A fitted model's guesses for possibly hypothetical materials (not calculations)

ML-HSE06 + SOC predicts that AlAs0.875P0.125/GaP0.5625Sb0.4375 on a (001) GaAs substrate (remark: this method failed a lab check) has a band offset CBM(GaP0.5625Sb0.4375) − CBM(AlAs0.875P0.125) of 0.34 eV.
ML-HSE06 + SOC gives In0.5625Al0.1875Ga0.25As/MgSe on a (110) InP substrate (remark: this method failed a lab check) a band offset CBM(MgSe) − CBM(In0.5625Al0.1875Ga0.25As) of 0.80 eV.
ML-HSE06 + SOC predicts that In0.25Ga0.75P/In0.0625Al0.1875Ga0.75As0.875Sb0.125 on a (001) GaAs0.875P0.125 substrate (remark: this method failed a lab check) has a band offset CBM(In0.0625Al0.1875Ga0.75As0.875Sb0.125) − CBM(In0.25Ga0.75P) of -0.15 eV.
ML-HSE06 + SOC gives GaAs0.0625Sb0.9375/GaAs on Al0.4375Ga0.5625As(001) (remark: this method failed a lab check) a band offset CBM(GaAs) − CBM(GaAs0.0625Sb0.9375) of -0.16 eV.
ML-HSE06 + SOC gives AlAs0.6875Sb0.3125/Zn0.4375Cd0.0625Mg0.5S0.25Se0.5Te0.25 on a (001) InP substrate (remark: this method failed a lab check) a band offset CBM(Zn0.4375Cd0.0625Mg0.5S0.25Se0.5Te0.25) − CBM(AlAs0.6875Sb0.3125) of -0.15 eV.
ML-HSE06 + SOC predicts that InAs0.9375P0.0625/MgS0.5625Te0.4375 on a (001) InP substrate (remark: this method failed a lab check) has a band offset CBM(MgS0.5625Te0.4375) − CBM(InAs0.9375P0.0625) of 1.42 eV.
ML-HSE06 + SOC gives In0.125Ga0.875As/In0.125Al0.875P on a (001) Al0.5Ga0.5As substrate (remark: this method failed a lab check) a band offset CBM(In0.125Al0.875P) − CBM(In0.125Ga0.875As) of -0.03 eV.
ML-HSE06 + SOC predicts that AlAs0.375Sb0.625/In0.4375Al0.5625As0.5625Sb0.4375 on In0.375Ga0.625As(001) (remark: this method failed a lab check) has a band offset CBM(In0.4375Al0.5625As0.5625Sb0.4375) − CBM(AlAs0.375Sb0.625) of 0.01 eV.
ML-HSE06 + SOC predicts that AlAs0.4375Sb0.5625/InAs0.25P0.75 on InAs(110) (remark: this method failed a lab check) has a band offset CBM(InAs0.25P0.75) − CBM(AlAs0.4375Sb0.5625) of -1.00 eV.
ML-HSE06 + SOC gives In0.75Ga0.25P/Al0.1875Ga0.8125As0.5Sb0.5 on a (001) In0.375Al0.625As substrate (remark: this method failed a lab check) a band offset CBM(Al0.1875Ga0.8125As0.5Sb0.5) − CBM(In0.75Ga0.25P) of 0.32 eV.
ML-HSE06 + SOC gives Zn0.8125Cd0.1875Se/ZnS0.5Se0.4375Te0.0625 on a (001) ZnTe substrate (remark: this method failed a lab check) a band offset CBM(ZnS0.5Se0.4375Te0.0625) − CBM(Zn0.8125Cd0.1875Se) of 0.15 eV.
ML-HSE06 + SOC gives Al0.75Ga0.25As/GaAs0.5625P0.25Sb0.1875 on GaP(001) (remark: this method failed a lab check) a band offset CBM(GaAs0.5625P0.25Sb0.1875) − CBM(Al0.75Ga0.25As) of 0.25 eV.
ML-HSE06 + SOC predicts that Si0.8125Ge0.1875/Si0.375Ge0.625 on a (110) In0.75Ga0.25P substrate (remark: this method failed a lab check) has a band offset CBM(Si0.375Ge0.625) − CBM(Si0.8125Ge0.1875) of 0.19 eV.
ML-HSE06 + SOC gives AlAs0.125Sb0.875/In0.5Ga0.5As0.875P0.125 on a (001) InP substrate (remark: this method failed a lab check) a band offset CBM(In0.5Ga0.5As0.875P0.125) − CBM(AlAs0.125Sb0.875) of -0.80 eV.
ML-HSE06 + SOC gives In0.5Ga0.5As0.5625P0.4375/In0.25Al0.75As on a (001) AlAs0.5625P0.4375 substrate (remark: this method failed a lab check) a band offset CBM(In0.25Al0.75As) − CBM(In0.5Ga0.5As0.5625P0.4375) of 0.13 eV.
ML-HSE06 + SOC predicts that GaAs/Al0.4375Ga0.5625As0.8125P0.1875 on a (001) GaSb substrate (remark: this method failed a lab check) has a band offset CBM(Al0.4375Ga0.5625As0.8125P0.1875) − CBM(GaAs) of 0.46 eV.